Machine-learning estimates for real and hypothetical materials.

Task: estimate the ML model of a dielectric-dependent hybrid + spin-orbit coupling result for Y0.5Bi0.5Al0.75Sc0.25O3/LaAl0.25Ga0.75O3 on SrTiO3(001) (remark: this method failed a lab check).
Answer: valence-band edge of the first layer above that of the second layer 0.9 eV

Q: What does ML-r²SCAN give for Pr₃Si₆Ru₂Au₄ (P1)?
A: The bulk modulus is 125 GPa.

Task: estimate the ML-r²SCAN result for amorphous Ge–Sb–Se (24 at.% Ge, 6 at.% Sb and 70 at.% Se) (remark: a learned potential made the glass).
Answer: low-frequency dielectric constant 9

Task: estimate the ML-r²SCAN result for the (115) Zr₅Sc₃V₄C₃O surface (Amm2).
Answer: γ_surf 1.9 J/m^2

Task: estimate the ML-r²SCAN result for CuIn₂WO₆ (C2/m).
Answer: elastic shear modulus 38 GPa

Q: What does ML-HSE06 give for Se_Bi in vacancy-ordered layered perovskite Cs₃Bi₂Br₉ (remark: further charges may be stable)?
A: The transition level ε(0/-) measured from the VBM is 1.5 eV.

Q: What does ML-r2SCAN+rVV10 give for Cd₂SeO₂F₂ (P2/c)?
A: The effective mass of electrons is 1.0 m_e.

Task: estimate the ML-r2SCAN with HSE06's shift result for amorphous Si–As–Se (10 at.% Si, 45 at.% As and 45 at.% Se) (remark: a learned potential made the glass; this method failed a lab check).
Answer: predicted optical band gap (Tauc) 1.5 eV

Task: estimate the ML-r²SCAN result for the (011̄2) Y₃FeAl₃Si₂ surface (R3̄m).
Answer: γ_surf 1.4 J/m^2

Task: estimate the ML-r2SCAN+rVV10 with HSE06 band edges result for YOF(0001) contacted by Ni₃B(011) (remark: this method failed a lab check).
Answer: Schottky barrier Φn 3.0 eV

Task: estimate the ML-r2SCAN+rVV10 with HSE06 band edges result for monoclinic HfO₂(111̄)/CsO(011).
Answer: valence-band edge of the film above that of the substrate -4.5 eV

Task: estimate the ML-r²SCAN result for Fe₄Ge₅ (P4/m).
Answer: bulk resistivity at room temperature 74 μΩ cm

Q: What does ML-r2SCAN and r2SCAN+rVV10 give for Cs2UTe4 (C2/c)?
A: The static relative permittivity is 14.

Task: estimate the ML-r²SCAN result for the (110) surface of CaTlAs (P4/nmm).
Answer: ionization energy 3.8 eV

Q: What does ML-r²SCAN give for GeAu₇ (Cm) (remark: without LO-TO splitting)?
A: The highest phonon wavenumber at q = 0 (without LO–TO splitting) is 172 cm-1.

Task: estimate the ML model of a dielectric-dependent hybrid + spin-orbit coupling result for the BiAlxSc1−xO3 (x = 0.5)/BaxPb1−xTiO3 (x = 0.5) heterojunction, pseudomorphic on NdGaO3(001) (remark: this method failed a lab check).
Answer: valence-band edge of the first layer above that of the second layer -0.2 eV

Q: What does ML-r2SCAN with HSE06's shift give for amorphous Zr-Hf-Al-O-N (cation ratio Zr:Hf:Al = 66:18:16, N/(N+O) = 0.5) (remark: a learned potential made the glass; this method failed a lab check)?
A: The predicted optical band gap (Tauc) is 3.1 eV.

Q: What does ML-r2SCAN+U+rVV10 give for Ca₄Ag₂O₇ (P2₁/c)?
A: The elastic shear modulus is 47 GPa.

Task: estimate the ML-r²SCAN result for Co–Fe–Nb–Ta glass (48 at.% Co, 22 at.% Fe, 16 at.% Nb and 14 at.% Ta) (remark: a learned potential made the glass).
Answer: ΔEf 0.1 eV/atom

Task: estimate the ML-HSE06 result for C₁₃H₁₄O₄ (I4/mmm).
Answer: high-frequency dielectric constant ε∞ 2.7

Q: What does ML-r²SCAN give for Ni and In on each other's sites in Y₂NiIn₃Si₄ (P4̄m2) (charge: 0)?
A: The antisite pair formation energy (nearby sites) is 0.5 eV.

Task: estimate the ML-r²SCAN result for the crystalline In₃NbN₄/amorphous ZrO₂ interface (remark: a learned potential made the glass; this method failed a lab check).
Answer: Φm,eff 4.0 eV

Q: What does ML-r²SCAN give for amorphous SiO2/HfO2 with an oxide layer of 50% Cs and 50% Y (remark: a learned potential made the glass; this method failed a lab check; the HfO2 is largely crystalline)?
A: The Vth shift is -1.21 V.

Task: estimate the ML-r²SCAN result for the Os₃Mg/amorphous HfSiO₄ interface (remark: a learned potential made the glass).
Answer: unrelaxed work of adhesion 1.7 J/m^2